amorphous Hf0.9Pr0.1O1.95 on 4H-SiC | ML-r2SCAN with hybrid band edges (remark: a learned potential made the glass; this method failed a lab check; 4f levels left out) | band offset CBM(Hf0.9Pr0.1O1.95) − CBM(4H-SiC): 0.8 eV
a-Ga0.5La0.5O0.33N0.78 on a GaN substrate | ML-r2SCAN with hybrid band edges (remark: a learned potential made the glass; this method failed a lab check) | band offset CBM(Ga0.5La0.5O0.33N0.78) − CBM(GaN): 0.4 eV
a-Ca0.5P0.5O1.5N0.17 on a GaN substrate | ML-r2SCAN with hybrid band edges (remark: a learned potential made the glass; this method failed a lab check) | band offset CBM(Ca0.5P0.5O1.5N0.17) − CBM(GaN): 3.3 eV
a-Zr0.6Sc0.4O1.8 on a single-layer WSe2 substrate | ML-r2SCAN with hybrid band edges (remark: a learned potential made the glass; this method failed a lab check) | band offset CBM(Zr0.6Sc0.4O1.8) − CBM(WSe2): 1.4 eV
amorphous BaS on InP | ML-r2SCAN with hybrid band edges (remark: a learned potential made the glass; this method failed a lab check) | band offset CBM(BaS) − CBM(InP): 1.6 eV
a-Ta0.7Ti0.3O2.35 on a Si substrate | ML-r2SCAN with hybrid band edges (remark: a learned potential made the glass; this method failed a lab check) | band offset CBM(Ta0.7Ti0.3O2.35) − CBM(Si): 0.4 eV
a-BO1.29N0.14 on a SiGe substrate | ML-r2SCAN with hybrid band edges (remark: a learned potential made the glass; this method failed a lab check) | band offset CBM(B1O1.29N0.14) − CBM(SiGe): 4.0 eV
amorphous Sm0.9Lu0.1O1.09N0.27 on GaAs | ML-r2SCAN with hybrid band edges (remark: a learned potential made the glass; this method failed a lab check; 4f levels left out) | band offset CBM(Sm0.9Lu0.1O1.09N0.27) − CBM(GaAs): 1.3 eV
a-Hf0.7Si0.3O1.45N0.36 on a GaN substrate | ML-r2SCAN with hybrid band edges (remark: a learned potential made the glass; this method failed a lab check) | band offset CBM(Hf0.7Si0.3O1.45N0.36) − CBM(GaN): 1.9 eV
a-Al0.6Sc0.4O1.5 on a SiGe3 substrate | ML-r2SCAN with hybrid band edges (remark: a learned potential made the glass; this method failed a lab check) | band offset CBM(Al0.6Sc0.4O1.5) − CBM(SiGe3): 2.6 eV
a-Si2Ta2O9 on a single-layer WS2 substrate | ML-r2SCAN with hybrid band edges (remark: a learned potential made the glass; this method failed a lab check) | band offset CBM(Si2Ta2O9) − CBM(WS2): 1.0 eV
a-Ta0.9Hf0.1O2.45 on a 4H-SiC substrate | ML-r2SCAN with hybrid band edges (remark: a learned potential made the glass; this method failed a lab check) | band offset CBM(Ta0.9Hf0.1O2.45) − CBM(4H-SiC): 0.4 eV
a-Sn0.8Ge0.2O2 on a single-layer MoS2 substrate | ML-r2SCAN with hybrid band edges (remark: a learned potential made the glass; this method failed a lab check) | band offset CBM(Sn0.8Ge0.2O2) − CBM(MoS2): -1.3 eV
a-Al0.5In0.5O0.91N0.39 on a GaN substrate | ML-r2SCAN with hybrid band edges (remark: a learned potential made the glass; this method failed a lab check) | band offset CBM(Al0.5In0.5O0.91N0.39) − CBM(GaN): -0.6 eV
a-Hf0.9Ho0.1O1.95 on a GaN substrate | ML-r2SCAN with hybrid band edges (remark: a learned potential made the glass; this method failed a lab check; 4f levels left out) | band offset CBM(Hf0.9Ho0.1O1.95) − CBM(GaN): 1.9 eV
a-Zn0.6Y0.4O1.2 on a 4H-SiC substrate | ML-r2SCAN with hybrid band edges (remark: a learned potential made the glass; this method failed a lab check) | band offset CBM(Zn0.6Y0.4O1.2) − CBM(4H-SiC): -1.1 eV
a-Hf2Nd2O7 on a Ge substrate | ML-r2SCAN with hybrid band edges (remark: a learned potential made the glass; this method failed a lab check; 4f levels left out) | band offset CBM(Hf2Nd2O7) − CBM(Ge): 2.8 eV
a-Tm0.6La0.4O1.5 on a Si substrate | ML-r2SCAN with hybrid band edges (remark: a learned potential made the glass; this method failed a lab check; 4f levels left out) | band offset CBM(Tm0.6La0.4O1.5) − CBM(Si): 1.7 eV
a-Ga0.8Zr0.2O1.6 on a single-layer WS2 substrate | ML-r2SCAN with hybrid band edges (remark: a learned potential made the glass; this method failed a lab check) | band offset CBM(Ga0.8Zr0.2O1.6) − CBM(WS2): 0.3 eV
a-In0.7Lu0.3O0.91N0.39 on an InAlAs2 substrate | ML-r2SCAN with hybrid band edges (remark: a learned potential made the glass; this method failed a lab check) | band offset CBM(In0.7Lu0.3O0.91N0.39) − CBM(InAlAs2): -0.7 eV
a-Mg0.8N0.2O1.3 on an InAs substrate | ML-r2SCAN with hybrid band edges (remark: a learned potential made the glass; this method failed a lab check) | band offset CBM(Mg0.8N0.2O1.3) − CBM(InAs): 3.1 eV
amorphous Ta0.6Ti0.4O1.97N0.22 on monolayer WS2 | ML-r2SCAN with hybrid band edges (remark: a learned potential made the glass; this method failed a lab check) | band offset CBM(Ta0.6Ti0.4O1.97N0.22) − CBM(WS2): 0.3 eV
a-P0.9Sc0.1O2.4 on a GaN substrate | ML-r2SCAN with hybrid band edges (remark: a learned potential made the glass; this method failed a lab check) | band offset CBM(P0.9Sc0.1O2.4) − CBM(GaN): 4.9 eV
a-Tm0.5Dy0.5O1.29N0.14 on a GaN substrate | ML-r2SCAN with hybrid band edges (remark: a learned potential made the glass; this method failed a lab check; 4f levels left out) | band offset CBM(Tm0.5Dy0.5O1.29N0.14) − CBM(GaN): 1.3 eV
a-Nd0.8La0.2O1.5 on a single-layer WS2 substrate | ML-r2SCAN with hybrid band edges (remark: a learned potential made the glass; this method failed a lab check; 4f levels left out) | band offset CBM(Nd0.8La0.2O1.5) − CBM(WS2): 3.2 eV
amorphous Y0.8Ca0.2O1.4 on 4H-SiC | ML-r2SCAN with hybrid band edges (remark: a learned potential made the glass; this method failed a lab check) | band offset CBM(Y0.8Ca0.2O1.4) − CBM(4H-SiC): -0.2 eV
amorphous Ta0.8Tm0.2O2.3 on Si3Ge | ML-r2SCAN with hybrid band edges (remark: a learned potential made the glass; this method failed a lab check; 4f levels left out) | band offset CBM(Ta0.8Tm0.2O2.3) − CBM(Si3Ge): 1.0 eV
a-Sc0.7Ca0.3O1.35 on a 4H-SiC substrate | ML-r2SCAN with hybrid band edges (remark: a learned potential made the glass; this method failed a lab check) | band offset CBM(Sc0.7Ca0.3O1.35) − CBM(4H-SiC): 0.4 eV
a-Hf0.7Ti0.3O1.45N0.36 on a 4H-SiC substrate | ML-r2SCAN with hybrid band edges (remark: a learned potential made the glass; this method failed a lab check) | band offset CBM(Hf0.7Ti0.3O1.45N0.36) − CBM(4H-SiC): -0.2 eV
a-Si0.8Lu0.2O1.9 on a 4H-SiC substrate | ML-r2SCAN with hybrid band edges (remark: a learned potential made the glass; this method failed a lab check) | band offset CBM(Si0.8Lu0.2O1.9) − CBM(4H-SiC): 2.3 eV
amorphous Tb1O0.6N0.6 on monolayer WS2 | ML-r2SCAN with hybrid band edges (remark: a learned potential made the glass; this method failed a lab check; 4f levels left out) | band offset CBM(Tb1O0.6N0.6) − CBM(WS2): 1.8 eV
a-Mg0.5Si0.5O1.09N0.27 on a single-layer MoS2 substrate | ML-r2SCAN with hybrid band edges (remark: a learned potential made the glass; this method failed a lab check) | band offset CBM(Mg0.5Si0.5O1.09N0.27) − CBM(MoS2): 2.8 eV